Estimated by a model fitted to DFT

When a pair made of a Li interstitial defect and Al incorporated on the Si sublattice in α-quartz SiO₂ is calculated with ML-HSE, the pairing energy for Al_{Si}⁻ + Liᵢ⁻ -> (Al_{Si}–Liᵢ)²⁻ (energy released on pairing) is -0.27 eV.
We ran ML-predicted r²SCAN on diffusion of the Sr_{Y}-V_{Y} complex in Y₂O₃ (space group Ia3̄) (bixbyite, 4- charge state) and found that its migration barrier is 2.62 eV.
We ran ML-estimated HSE on a pair made of a Na interstitial defect and a C vacancy in 4H-SiC (space group P6₃mc) and found that its pairing energy for V_{C}⁰ + Naᵢ⁺ -> (V_{C}–Naᵢ)⁺ (energy released on pairing) is 1.08 eV.
We ran estimated HSE on a pair made of a Be interstitial defect and Al incorporated on the Hf sublattice in HfO₂ (space group Pca2₁) and found that its pairing energy for neutral pair from neutral constituents (energy released on pairing) is 3.75 eV.
We ran ML-HSE on interstitial As diffusion in Sc₂O₃ (space group Ia3̄) (bixbyite, 3+ charge state) and found that its migration barrier is 2.03 eV.
When a pair made of an O vacancy and Ga incorporated on the Be sublattice in wurtzite BeO is calculated with surrogate HSE, the pairing energy for Ga_{Be}⁺ + V_{O}²⁺ -> (Ga_{Be}–V_{O})³⁺ (energy released on pairing) is -1.46 eV.
When O on C's site next to interstitial C in C (space group Fd-3m) is calculated with ML-estimated HSE (remark: shallow levels aren't counted), the (-/2-) CTL above the VBM is 5.13 eV.
When a pair made of Ti incorporated on the Si sublattice and Sc incorporated on the Si sublattice in Si₂N₂O (space group Cmc2₁) is calculated with ML-predicted HSE, the pairing energy for Sc_{Si}⁰ + Ti_{Si}⁰ -> (Sc_{Si}–Ti_{Si})⁰ (energy released on pairing) is 0.37 eV.
We ran surrogate HSE on interstitial Na diffusion in GaP (space group F4̄3m) (zinc-blende, 1+ charge state) and found that its migration barrier is 1 eV.
When a pair made of Na incorporated on the Al sublattice and As incorporated on the Al sublattice in α-Al₂O₃ is calculated with surrogate HSE, the pairing energy for As_{Al}²⁺ + Na_{Al}⁰ -> (As_{Al}–Na_{Al})²⁺ (energy released on pairing) is 0.76 eV.
We ran surrogate HSE on a pair made of a Fe interstitial defect and a Cr interstitial defect in c-Si (remark: shallow levels aren't counted) and found that its (+/0) CTL above the VBM is 1.03 eV.
We ran ML-predicted HSE on a pair made of a Mn interstitial defect and Sn incorporated on the Ge sublattice in zinc-blende SiGe (an ordered alloy) and found that its pairing energy for Sn_{Ge}⁰ + Mnᵢ²⁺ -> (Sn_{Ge}–Mnᵢ)²⁺ (energy released on pairing) is 0.11 eV.